Estimates for ideal, clean interfaces

| Formula | Functional | Remark | Interface separation energy [J m-2] |
|---|---|---|---|
| film of cubic pyrochlore Ca2Nb2O7(110) on orthorhombic Y3TaO7(100) | estimated r2SCAN+rVV10 | - | 2.5 |
| film of tetragonal TiGa3(001) on rhombohedral AlF3(11-20) | estimated r2SCAN+rVV10 | this method failed a lab check: work of separation | 0.6 |
| Fm-3m CeO2(111) on F-43m GaN(111)A | estimated r2SCAN+rVV10 | - | 1.8 |
| film of orthorhombic CuTe(001) on tetragonal SrMoO4(001) | estimated r2SCAN+rVV10 | this method failed a lab check: work of separation | 0.3 |
| film of hexagonal Zr(0001) on cubic Mg2Sn(110) | estimated r2SCAN+rVV10 | this method failed a lab check: work of separation | 2.1 |
| film of face-centered cubic Pd(110) on cubic Ba3SnO(100) | estimated r2SCAN+rVV10 | - | 3.1 |
| film of hexagonal C(0001) on tetragonal BaNb7O9(001) | estimated r2SCAN+rVV10 | - | 0.8 |
| film of trigonal HfS2(0001) on orthorhombic perovskite NdGaO3(110) | estimated r2SCAN+rVV10 | - | 0.4 |